Formula, Functional, Remark, Work of separation per unit area [J m-2]
Cu2ZnGeTe4(100) [I-4]/Sr4V2O9(0001) [P63/m] junction, ML-r²SCAN+rVV10, this method failed a lab check, 0.53
PdHg(111) [P4/mmm]/Y2Si2O7(110) [C2/m] junction, ML-r²SCAN+rVV10, this method failed a lab check, 0.76